Calculated results with some random noise added

When Mg substituting for Si paired with a missing O atom in α-quartz SiO2 is calculated with approximate HSE06, the thermodynamic charge transition level (0/-1) from the valence band is 4.56 eV. We ran approximate HSE06 on the Lu_Hf-V_O complex in monoclinic HfO2 (remark: at or just beyond a band edge in HSE06) and found that its energy of the -2/-3 transition above the valence band top is 5.62 eV. We ran approximate HSE06 on a nearest-neighbor pair of a P_Si substitution and oxygen at a carbon site in 4H-SiC and found that its binding energy (positive if they attract) (O_C(+2) + P_Si(+1) → O_C–P_Si(+3)) is -1.62 eV.